Within ML-r2SCAN+rVV10 shifted to the HSE06 gap, Rb$_{5}$BeP$_{21}$ICl$_{3}$ (P2) is found to have an onset of direct absorption at 10 per μm of 3.21 eV.

Within ML-r2SCAN+rVV10 shifted to the HSE06 gap, KGdGeSe$_{4}$ (P2$_{1}$) is found to have an onset of direct absorption at 10 per μm of 3.20 eV.

Within ML-r2SCAN+U shifted to the HSE06 gap, Ba$_{2}$PuSbO$_{6}$ (I4mm) is found to have an onset of direct absorption at 10 per μm of 3.42 eV.

scandium tantalate (Pbcn) was studied in ML-r2SCAN shifted to the HSE06 gap, where its onset of direct absorption at 10 per μm equals 5.71 eV.